Output of a DFT surrogate for real and hypothetical materials (not calculations).

ML-r2SCAN meta-GGA predicts that La3Pb on amorphous HfSiO4 (remark: a learned potential made the glass) has an unrelaxed work of separation of 2.48 J/m².
ML-r2SCAN meta-GGA gives N2H4·H2O (P3_121) an average electron effective mass of 0.60 m_e.
ML-r2SCAN meta-GGA predicts that langbeinite-type Zr2Ba2Si3O12 has a r2SCAN-BTE orientationally averaged lattice thermal conductivity at room temperature in the isotopically pure limit of 1.52 W/m-K.
ML-r2SCAN+rVV10 predicts that HfAg4Se4 (Fmm2) has a hole eff. mass of 1.03 m_e.